Estimated by a model fitted to DFT

caesium chloride-structured RuSi (110) covered by AgMg (110) was studied in ML-estimated r2SCAN+rVV10 (remark: this method has passed no lab check, and failed one on pairs that react), where its work of separation equals 2.53 J m-2.

Within ML-estimated r2SCAN+rVV10, tetragonal TaAs (101) on an orthorhombic KCuO2 (110) substrate (remark: this method failed a lab check: work of separation) is found to have a work of separation of 1.85 J m-2.

monoclinic ZnSiO3 (100) on a corundum-type Mg4Nb2O9 (0001) substrate was studied in ML-estimated r2SCAN+rVV10, where its work of separation equals 2.27 J m-2.

molybdenum disilicide-structured MoSi2 (110) covered by Ti (0001) was studied in ML-estimated r2SCAN+rVV10 (remark: this method has passed no lab check, and failed one on pairs that react), where its work of separation equals 4.61 J m-2.

Within ML-estimated r2SCAN+rVV10, TaN (10-10) (P-6m2) on a tetragonal LaCuOSe (102) substrate (remark: this method failed a lab check: work of separation) is found to have a work of separation of 1.23 J m-2.

Within ML-estimated r2SCAN+rVV10, C54 RuAl2 (101) on a tetragonal BiOI (001) substrate is found to have a work of separation of 0.37 J m-2.

Within ML-estimated r2SCAN+rVV10, orthorhombic CaAg (010) on an α-Li3N (11-20) substrate (remark: this method failed a lab check: work of separation) is found to have a work of separation of 1.26 J m-2.

α-Ti3SiC2 (0001) on a trigonal Sm2O2S (0001) substrate was studied in ML-estimated r2SCAN+rVV10 (remark: this method failed a lab check: work of separation), where its work of separation equals 2.85 J m-2.

Within ML-estimated r2SCAN+rVV10, bct In (110) on a rhombohedral Al2O3 (0001) substrate (remark: this method failed a lab check: work of separation) is found to have a work of separation of 0.92 J m-2.

Within ML-estimated r2SCAN+rVV10, cubic Nb3Sn (110) on a hexagonal Ta2GaC (0001) substrate is found to have a work of separation of 4.55 J m-2.

Within ML-estimated r2SCAN+rVV10, cubic RuAl (110) on a hexagonal PtSb (10-11) substrate is found to have a work of separation of 2.77 J m-2.

Within ML-estimated r2SCAN+rVV10, P63/mmc Mo2GaC(0001) on P63/mmc NiSb(10-10) is found to have a work of separation of 2.97 J m-2.

body-centered cubic Ta (110) on an orthorhombic Cu3Sn (001) substrate was studied in ML-estimated r2SCAN+rVV10, where its work of separation equals 3.28 J m-2.

cubic CoAl (110) on a rhombohedral InGaZnO4 (11-20) substrate was studied in ML-estimated r2SCAN+rVV10 (remark: this method failed a lab check: work of separation), where its work of separation equals 2.25 J m-2.

face-centered cubic Al (110) on a cubic ZnTe (100) substrate was studied in ML-estimated r2SCAN+rVV10 (remark: this method failed a lab check: work of separation), where its work of separation equals 0.7 J m-2.

cubic CdF2 (110) on a post-perovskite CaPtO3 (110) substrate was studied in ML-estimated r2SCAN+rVV10, where its work of separation equals 1.62 J m-2.